Estimated by a model fitted to DFT

We ran ML-predicted r2SCAN+rVV10 on orthorhombic BaZnF4(010) deposited on rock-salt LiI(110) and found that its work of separation is 0.6 J/m².
We ran ML-predicted r2SCAN+rVV10 on kesterite Cu2ZnGeTe4(100) deposited on orthorhombic CaNb2O4(100) and found that its work of separation is 1.3 J/m².
When cubic SrHg(110) deposited on cubic Co2MnSi(110) is calculated with ML-predicted r2SCAN+rVV10, the work of separation is 2.3 J/m².
We ran ML-predicted r2SCAN+rVV10 on hexagonal Mg(0001) deposited on hexagonal Pr(0001) and found that its work of separation is 1.5 J/m².
When γ-Sr2GeSe4(010) deposited on rhombohedral GeSb2Te4(0001) is calculated with ML-predicted r2SCAN+rVV10, the work of separation is 0.3 J/m².
We ran ML-predicted r2SCAN+rVV10 on a film of K(110) on GeO2(0001) (quartz type) (remark: this method failed a lab check: a work of adhesion's change between two substrates) and found that its work of separation is 0.9 J/m².
When tetragonal Y2BiO2(103) deposited on γ′-Cu3Al(100) is calculated with ML-predicted r2SCAN+rVV10, the work of separation is 1.5 J/m².
When R-3c LaCuO3(01-12) on I4/mmm HfH2(101) is calculated with ML-predicted r2SCAN+rVV10, the work of separation is 5.7 J/m².
We ran ML-predicted r2SCAN+rVV10 on Fm-3m YB12(111) on I4/mmm MoSi2(110) and found that its work of separation is 4.1 J/m².
When tetragonal Ir3Si(001) deposited on monoclinic TaSb2(10-1) is calculated with ML-predicted r2SCAN+rVV10, the work of separation is 2.8 J/m².
We ran ML-predicted r2SCAN+rVV10 on L12 ThRh3(111) deposited on trigonal SnSe2(0001) (remark: this method failed a lab check: work of separation) and found that its work of separation is 2.4 J/m².
When tetragonal Ta3B2(100) deposited on α-V3S(110) is calculated with ML-predicted r2SCAN+rVV10, the work of separation is 4.8 J/m².
When rhombohedral MoB2(10-14) deposited on hexagonal MgTe(10-10) is calculated with ML-predicted r2SCAN+rVV10 (remark: this method failed a lab check: work of separation), the work of separation is 1.3 J/m².
When bcc W(110) deposited on TiSi2(001) (Cmcm) is calculated with ML-predicted r2SCAN+rVV10, the work of separation is 4.3 J/m².
We ran ML-predicted r2SCAN+rVV10 on fluorite-type NiSi2(111) deposited on orthorhombic PdSi(101) and found that its work of separation is 2.1 J/m².
We ran ML-predicted r2SCAN+rVV10 on AgMg(110) on Ti-ended Ti2AlC(0001) (211 MAX structure) (remark: this method has passed no lab check, and failed one on pairs that react) and found that its work of separation is 3.1 J/m².
We ran ML-predicted r2SCAN+rVV10 on rhombohedral HgIn(01-12) deposited on hexagonal LaCu2(10-10) and found that its work of separation is 2.1 J/m².
We ran ML-predicted r2SCAN+rVV10 on a film of TiN(001) on β-YF3-structured YF3(111) (remark: this method failed a lab check: a work of adhesion's change between two substrates) and found that its work of separation is 0.8 J/m².
When a film of Pt(001) on GeO2(101) (rutile type) is calculated with ML-predicted r2SCAN+rVV10 (remark: this method failed a lab check: a work of adhesion's change between two substrates), the work of separation is 1.7 J/m².
When bcc Na(110) deposited on cubic NaCl(110) is calculated with ML-predicted r2SCAN+rVV10 (remark: this method failed a lab check: work of separation), the work of separation is 0.2 J/m².
When a film of Re(0001) on TiO2(101) (anatase type) is calculated with ML-predicted r2SCAN+rVV10 (remark: this method failed a lab check: a work of adhesion's change between two substrates), the work of separation is 1.3 J/m².
When cubic CuCl(110) deposited on orthorhombic SrN6(001) is calculated with ML-predicted r2SCAN+rVV10, the work of separation is 0.4 J/m².
We ran ML-predicted r2SCAN+rVV10 on tetragonal HfSiS(001) deposited on α-Po(100) and found that its work of separation is 0.5 J/m².
We ran ML-predicted r2SCAN+rVV10 on orthorhombic Fe3Al2Si4(001) deposited on tetragonal MoSi2(101) and found that its work of separation is 3.7 J/m².